# Estimates from a network trained on simulations (not simulated directly)

rhombohedral RbErS₂(101̄4) with a hexagonal GaS(0001) overlayer | ML-r²SCAN+rVV10 | interfacial dipole energy: 0.2 eV
cubic ZnSe₂(110) with a cubic CdSe(110) overlayer | ML-r²SCAN+rVV10 | interfacial dipole energy: 0.0 eV